- P-421m AgYTe2(101) on R-3c Al2O3(0001): ML-r2SCAN+rVV10 with HSE06 band edges conduction offset (film less substrate) -3.74 eV